Output of a DFT surrogate

Ra$_{5}$In$_{6}$O$_{14}$ (C2/c, no. 15), (20$\bar{1}$) surface by ML-r²SCAN -> surface energy per unit area 0.8 J/m²
BaYGaO4 (P212121), (011) surface by ML-RPBE -> H adsorption energy (RPBE) 0.1 eV
Nb$_{2}$Al$_{2}$V$_{5}$O$_{13}$ (P$\bar{1}$, no. 2) by ML-r²SCAN -> enthalpy of formation -2.7 eV/atom
amorphous (Y$_{2}$O$_{3}$)$_{0.436}$(ZrO$_{2}$)$_{0.301}$(HfO$_{2}$)$_{0.195}$(Ta$_{2}$O$_{5}$)$_{0.068}$ by ML-r2SCAN+rVV10 (remark: a learned potential made the glass) -> formation energy E$_{f}$ -3.7 eV/atom
Rb$_{3}$BiF$_{7}$ (Cm, no. 8) by ML-r²SCAN -> predicted band gap 0.4 eV
SrCdGeTe2Se2 (P-1) by ML-r2SCAN+rVV10 -> K$_{0}$ 29 GPa
CoGa$_{3}$ (P4$_{2}$/mnm, no. 136) by ML-r²SCAN -> intrinsic resistivity at 300 K 71 μΩ·cm
La$_{5}$V$_{4}$Br (Immm, no. 71), (001) surface by ML-r2SCAN+rVV10 -> surface energy per unit area 0.6 J/m²
Ba$_{2}$SnTe$_{2}$Se$_{2}$ (P2$_{1}$/m, no. 11), antisite selenium on the tin sublattice, in the growth limit that most favours this defect by ML-r2SCAN+rVV10 with HSE06 band edges (remark: further charges may be stable) -> formation energy with the Fermi level at midgap 1.7 eV
Be$_{12}$Zn$_{3}$HgSe$_{12}$S$_{4}$ (Cmcm, no. 63), migration of the zinc vacancy, ion charge: 2, path: the easiest by ML-HSE06 on a learned potential's paths -> activation energy for migration 1.1 eV
GeO (Fm$\bar{3}$m, no. 225) by ML-r²SCAN -> G 46 GPa
amorphous (SiO$_{2}$)$_{0.624}$(B$_{2}$O$_{3}$)$_{0.146}$(La$_{2}$O$_{3}$)$_{0.127}$(GeO$_{2}$)$_{0.102}$ by ML-r2SCAN with HSE06's shift (remark: a learned potential made the glass; this method failed a lab check) -> predicted optical band gap E$_{g}$ from the Tauc plot 6.5 eV
Bi4As4IrS4O11 (R3), at 300 K by ML-r²SCAN -> κ$_{L}$ (isotopically pure) 0.9 W/(m·K)
InRhO$_{3}$ (P6$_{3}$/mmc, no. 194), (10$\bar{1}$1) surface, from the bulk band edges by ML-HSE -> valence band maximum below the vacuum level 5.6 eV
PaIr3Cu2 (P4/mmm) by ML-r²SCAN -> predicted band gap 0.0 eV
BaYCuTe$_{3}$ (Cmcm, no. 63), nitrogen dopant on a tellurium site by ML-HSE (remark: further charges may be stable) -> E(0/−) - E$_{VBM}$ 0.0 eV
LaPtZn4 (Pmma) by ML-r²SCAN -> intrinsic resistivity at 300 K 47 μΩ·cm
Ti2MnSn3Bi6S18 (C2/m) by ML-r2SCAN and r2SCAN+rVV10 -> total (electronic + ionic) dielectric constant 59
La6TaCr4B5C6 (Cmmm) by ML-r²SCAN -> enthalpy of formation -0.3 eV/atom
amorphous ZrO$_{2}$–TeO$_{2}$ (76 mol% ZrO$_{2}$, 24 mol% TeO$_{2}$) by ML-r2SCAN+rVV10 (remark: a learned potential made the glass) -> mass density 5.4 g/cm3
MgHgSi$_{2}$As$_{4}$ (I$\bar{4}$, no. 82), hydrogen at an interstitial site by an ML model of the study of a defect (r2SCAN, against HSE06's band edges) (remark: further charges may be stable) -> energy of formation of the defect with the Fermi energy at the gap centre, in the growth limit that favours it 1.5 eV
Ag$_{2}$ZnSiS$_{4}$ (I$\bar{4}$, no. 82), neutral sulfur monovacancy, in the sulfur-rich limit by ML-r2SCAN+rVV10 -> defect formation energy 2.6 eV
C$_{13}$H$_{13}$N$_{3}$O$_{2}$S (P$\bar{1}$, no. 2) by ML-r2SCAN+rVV10 -> predicted band gap 2.7 eV
SnPdPb$_{2}$O$_{8}$ (P1, no. 1) by ML-r²SCAN (remark: without LO-TO splitting) -> maximum zone-center phonon frequency (no LO-TO splitting) 675 1/cm
HfTeO$_{5}$ (C2/c, no. 15) by ML-r²SCAN -> predicted band gap 2.7 eV
amorphous (SiO$_{2}$)$_{0.703}$(Bi$_{2}$O$_{3}$)$_{0.099}$(HfO$_{2}$)$_{0.198}$ by ML-r²SCAN (remark: a learned potential made the glass) -> DC dielectric constant 8
amorphous (La$_{2}$O$_{3}$)$_{0.538}$(SiO$_{2}$)$_{0.4}$(TiO$_{2}$)$_{0.062}$ by ML-r²SCAN (remark: a learned potential made the glass) -> energy of formation -3.5 eV/atom
LaBaAs$_{2}$ (P$\bar{6}$2m, no. 189) by ML-HSE -> predicted band gap 0.5 eV
Ra3AlP3 (Cmce), interstitial P by ML-r2SCAN+rVV10 with HSE06 band edges (remark: further charges may be stable) -> E(0/−) - E$_{VBM}$ 0.8 eV
amorphous Si4Ga3Te93 by ML-r2SCAN+D3 (remark: a learned potential made the glass) -> predicted gap without tail states 0.9 eV
junction between SrTiO$_{3}$ and PbTi$_{0.25}$Ge$_{0.75}$O$_{3}$, strained to GdScO$_{3}$ (001) by an ML model of a dielectric-dependent hybrid with spin–orbit coupling (remark: this method failed a lab check) -> conduction-band edge of the second layer above that of the first layer -0.1 eV
GdB2 on 6H-SiC(0001) by ML-r2SCAN with HSE06 band edges (remark: this method failed a lab check; 4f levels left out) -> electron injection barrier 1.1 eV